These calculated values have been blurred a little, so none is exact

crystal, space group, system, theory, remark, result
BN, F-43m, Be on B's site next to a vacancy of B, approximate HSE06, Be_B–v_B can rearrange into a lower defect, "pairing energy (Fermi energy at the valence band edge, energy cost of separating the pair) 0.92 eV"
o-hafnium(IV) oxide, No. 29, nearest-neighbor Zr_Hf–C_O pair, approximate HSE06, -, "pairing energy (C_O^{+1} + Zr_Hf^{0} ⇌ (C_O-Zr_Hf)^{+1}, energy cost of separating the pair) 0.28 eV"
monoclinic ZrO2, P21/c, Mg on Zr's site next to Y on Zr's site, approximate HSE06, -, "pairing energy (Mg_Zr^{0} + Y_Zr^{-1} ⇌ (Mg_Zr-Y_Zr)^{-1}, energy cost of separating the pair) -0.13 eV"
wurtzite gallium mononitride, No. 186, nearest-neighbor In_Ga–Al_Ga pair, approximate HSE06, -, "pairing energy (neutral defects, energy cost of separating the pair) 0.2 eV"
HfZrO4 (hafnium zirconate), No. 7, "nearest-neighbor La_Hf–C_O pair, chemically ordered alloy", approximate HSE06, -, "pairing energy (C_O^{-2} + La_Hf^{-1} ⇌ (C_O-La_Hf)^{-3}, energy cost of separating the pair) -0.56 eV"
diamond cubic Si, Fd-3m, B on Si's site next to C on Si's site, approximate HSE06, -, "pairing energy (neutral defects, energy cost of separating the pair) -0.96 eV"
wurtzite aluminium nitride, No. 186, nearest-neighbor Ti_Al–Be_Al pair, approximate HSE06, -, "pairing energy (Be_Al^{-1} + Ti_Al^{+1} ⇌ (Be_Al-Ti_Al)^{0}, energy cost of separating the pair) 0.59 eV"
monoclinic gallium sesquioxide, -, nearest-neighbor Sn_Ga–Li_Ga pair, approximate HSE06, -, "pairing energy (neutral defects, energy cost of separating the pair) 3.52 eV"
α-aluminum(III) oxide, No. 167, nearest-neighbor V_O–Si_Al pair, approximate HSE06, Si_Al–v_O can rearrange into a lower defect, "pairing energy (Si_Al^{+1} + V_O^{0} ⇌ (Si_Al-V_O)^{+1}, energy cost of separating the pair) -0.01 eV"
InGaZnO4, P2/m, "Al on Zn's site next to N on O's site, an ordered alloy", approximate HSE06, -, "pairing energy (Fermi energy at the conduction band edge, energy cost of separating the pair) 0.88 eV"
4H-carborundum, -, nearest-neighbor Mg_Si–Al_Si pair, approximate HSE06, -, (0/−1) charge transition level above the VBM 0.54 eV